triclinic In3PaF7 (#1) by ML-r2SCAN+rVV10 shifted to the HSE06 gap => direct-transition absorption onset at α = 1 × 10⁴ cm⁻¹ 1.91 eV
cubic In2W3O12 (#198) by ML-r²SCAN => estimated dE_g/d ln V -2.95 eV
monoclinic YScCoAsO6 (#11) by ML-r2SCAN+U => second-order elastic constant C13 106 GPa
tetragonal MgFePd14 (#123) by ML-r²SCAN => percentage of solar radiation absorbed by an opaque slab 28.3 %
rhombohedral Zr2Pt2C (#166) by ML-r²SCAN => magnetic moment per atom 0.000 μB per atom
tetragonal Ba4MgP (#123) by ML-r²SCAN => Young modulus 20.7 GPa
rhombohedral Cu2Sc4AlGe (#166) by ML-r²SCAN => ΔEf with SOC -0.47 eV atom⁻¹
rhombohedral YTi4N5 (#166) by ML-r²SCAN => imaginary part of the interband dielectric function at 0.75 eV 31.0